{"compound": "Ca", "space_group": "Im-3m", "system": "dilute La solute", "method": "ML-DFT-r2SCAN", "solution energy E_sol (elemental solute reference) [eV]": 0.65}
{"compound": "BeLu2O4", "space_group": "I4mm", "method": "ML-DFT-r2SCAN", "predicted band gap [eV]": 3.02}
{"compound": "Ce2ThTe5", "space_group": "Pnma", "method": "ML-DFT-r2SCAN", "CBM effective mass [m0]": 1.23}
{"compound": "Ta2WCu", "space_group": "P4/nmm", "system": "(102) surface", "method": "ML-DFT-r2SCAN", "work function Φ [eV]": 4.65}
{"compound": "Pd5Sc4U", "space_group": "P4/mmm", "method": "ML-DFT-PBEsol", "resistivity ρ at 300 K [μΩ-cm]": 24.7}
{"compound": "a-W0.96Al0.04O2.94", "method": "ML-DFT-r2SCAN", "remark": "a learned potential made the glass", "low-frequency dielectric constant": 11.3}
{"compound": "Ge3TeZr5(130) surface", "space_group": "Cmcm", "method": "ML-DFT-r2SCAN", "work function Φ [eV]": 3.86}
{"compound": "Al2O7Si2", "space_group": "C2/c", "system": "aluminum-site platinum", "method": "ML-DD-RSH-CAM", "remark": "further charges may be stable", "E(0/-1) - E_VBM [eV]": 6.19}